Y3PtAl3Ge2 (P-62m) by ML-DFT-r2SCAN => plasma frequency 3.14 eV
rhombohedral IrF3(10-14)/rock-salt NaH(100) heterointerface by ML-r²SCAN+rVV10 with HSE06 band edges => valence offset (film less substrate) 0.77 eV
AlZn2Ga2Sb5 (Fmm2), La on Zn's site, in the growth that favours it most by ML-r²SCAN with HSE06 band edges (remark: further charges may be stable) => formation energy with Fermi level in mid gap 2.46 eV
IO2(SeO4) (Pm) by ML-DFT-HSE06 => predicted band gap 2.12 eV